Rough figures, taken from calculations and perturbed at random

compound; case; functional; remark; association energy (> 0 is attractive) for Ba_Hf• + Y_Hf• → (Ba_Hf-Y_Hf)•• [eV]
monoclinic HfO2; nearest-neighbor Ba_Hf–Y_Hf pair; approximate HSE06; "the host may rearrange around Ba_Hf–Y_Hf(+2); the host may rearrange around Ba_Hf(+1); a lower state of Ba_Hf(+1) may be missing; the host may rearrange around Y_Hf(+1)"; 0.37